Predictions of a model fitted to DFT for materials that may not exist (not first-principles results)

ML-r2SCAN run on La3Hf3NbGaAg8(021) slab (space group Cmmm, no. 65) finished: electron work function = 3.36 eV
ML-r2SCAN run on Bi7Ca2Rh(110) slab (space group P4/nmm, no. 129) finished: electron work function = 3.86 eV
ML-r2SCAN run on Ag6Au2I3O14 (space group P-42m), (110) surface finished: electron work function = 5.52 eV
ML-r2SCAN run on Ca3Cu7Zn2(10-11) slab (space group R-3m, no. 166) finished: electron work function = 2.80 eV
ML-r2SCAN run on Zr2Pt3Ga5 (space group Ibam), (110) surface finished: electron work function = 4.33 eV
ML-r2SCAN run on CaFeIn5(104) slab (space group P4/mmm, no. 123) finished: electron work function = 3.89 eV
ML-r2SCAN run on TiV2Cu(104) slab (space group P4/nmm, no. 129) finished: electron work function = 4.48 eV
ML-r2SCAN run on Ca10In2CoBi2N(201) slab (space group P4/mmm, no. 123) finished: electron work function = 2.94 eV
ML-r2SCAN run on Ni3SnBi2(11-20) slab (space group P63/mmc, no. 194) finished: electron work function = 4.35 eV
ML-r2SCAN run on La4RhIn12(110) slab (space group Im-3m, no. 229) finished: electron work function = 3.74 eV
ML-PBEsol run on BaSrCaAg(112) slab (space group P4mm, no. 99) finished: electron work function = 2.63 eV
ML-r2SCAN run on Mg4Rh3Tl (space group P4/mmm), (110) surface finished: electron work function = 4.11 eV
ML-PBEsol run on Ti4In2Co2Rh3(110) slab (space group P4, no. 75) finished: electron work function = 4.28 eV
ML-r2SCAN run on CaSc3Al8 (space group P3m1), (11-20) surface finished: electron work function = 4.05 eV
ML-r2SCAN run on Sr3Ir4Fe13(111) slab (space group Pm-3n, no. 223) finished: electron work function = 3.05 eV
ML-r2SCAN run on Rb4Au7In2(0001) slab (space group R-3m, no. 166) finished: electron work function = 2.48 eV
ML-r2SCAN run on RhW(100) slab (space group Pm-3m, no. 221) finished: electron work function = 4.33 eV
ML-r2SCAN run on LaGaAl44Si14(100) slab (space group P4/m, no. 83) finished: electron work function = 4.22 eV
ML-r2SCAN run on Li2NdCo8B9(313) slab (space group P-42m, no. 111) finished: electron work function = 4.07 eV
ML-r2SCAN run on ScPm2Ge4 (space group Immm), (100) surface finished: electron work function = 3.70 eV
ML-r2SCAN run on Hf2Al10B2Rh5(0001) slab (space group P-3m1, no. 164) finished: electron work function = 4.49 eV
ML-r2SCAN run on Zr3Sc2Ni10Pd2Pt3 (space group P-3m1), (0001) surface finished: electron work function = 4.70 eV
ML-PBEsol run on Y2In3N5(10-10) slab (space group P31m, no. 157) finished: electron work function = 4.01 eV
ML-r2SCAN run on ZnMg4Cd2Ge(411) slab (space group I4/mcm, no. 140) finished: electron work function = 3.84 eV